Pt₂Bi₃Sn(110) in P2₁ was studied in ML-DFT (r2SCAN), where its energy of adsorption of CO (r²SCAN meta-GGA) equals -1.02 eV.
Within ML-r²SCAN with HSE06's shift, amorphous Hf-Y-O-N (cation ratio Hf:Y = 88:12, N/(N+O) = 0.23) (remark: a learned potential made the glass; this method failed a lab check) is found to have a predicted Tauc-plot optical bandgap of 3.83 eV.
Within ML-r²SCAN with HSE06 band edges, the interface between Ni₂In₃ and Si(111) (remark: this method failed a lab check) is found to have an electron barrier height of 0.58 eV.
Cs₂Li₂PuO₄ in C2/m was studied in ML-r²SCAN+rVV10, where its predicted E_gap equals 1.20 eV.